Within ML-r²SCANh, KSbTe2 (R-3m) is found to have a net magnetic moment μ of 0.000 Bohr magnetons per atom.